Machine-learning estimates for possibly hypothetical materials.

- Hf (space group P63/mmc, no. 194), P in dilute solid solution: ML-DFT (r2SCAN) heat of solution ΔH_sol from the pure element -0.8 eV
- Zr (space group P6/mmm, no. 191), La in dilute solid solution: ML-DFT (r2SCAN) heat of solution ΔH_sol from the pure element 0.7 eV
- fcc Zn, Sb in dilute solid solution: ML-DFT (r2SCAN) heat of solution ΔH_sol from the pure element 1.0 eV
- Mg (space group Fm-3m, no. 225), Pd in dilute solid solution: ML-DFT (r2SCAN) heat of solution ΔH_sol from the pure element -1.3 eV